Li2TlCa4InO8 in I4mm
functional: ML-optB88-vdW
formation energy: -2.31 eV/atom